Learned estimates of DFT results for known or invented materials

ML-r2SCAN run on triclinic Ta3Al9Rh12Au8 [#2] finished: unscreened plasma energy of free electrons = 3.1 eV